C7H19Cl2IrOP2 in Pc, monoclinic was studied in ML-hybrid DFT (HSE06), where its predicted band gap equals 4.82 eV.

GdBiTi2O7 in P2_1, monoclinic was studied in ML-hybrid DFT (HSE06), where its predicted band gap equals 4.16 eV.

Mg20Hg7Mn8S35 in R-3, rhombohedral was studied in ML-hybrid DFT (HSE06), where its predicted band gap equals 2.14 eV.

U7Ti8Ga2Bi7O16 in P2/m, monoclinic was studied in ML-hybrid DFT (HSE06), where its predicted band gap equals 0.00 eV.

Within ML-hybrid DFT (HSE06), BaMgCu2P2 in I4_1cd, tetragonal is found to have a predicted band gap of 0.29 eV.

Ga2HfRuO7 in P-1, triclinic was studied in ML-hybrid DFT (HSE06), where its predicted band gap equals 2.13 eV.

Within ML-hybrid DFT (HSE06), La4Ir2I in R-3m, rhombohedral is found to have a predicted band gap of 0.00 eV.

Sr2PbSbO6 in P21/c was studied in ML-hybrid DFT (HSE06), where its predicted band gap equals 0.12 eV.

Within ML-hybrid DFT (HSE06), EuNi12B6 in R-3m is found to have a predicted band gap of 0.00 eV.

Within ML-G0W0 with spin-orbit coupling, BeSnS3 in P2_1/c, monoclinic is found to have a predicted band gap of 2.91 eV.

Within ML-hybrid DFT (HSE06), Co2RhIr in P4mm is found to have a predicted band gap of 0.00 eV.

Within ML-hybrid DFT (HSE06), Co(NO3)Cl in P-1, triclinic is found to have a predicted band gap of 3.95 eV.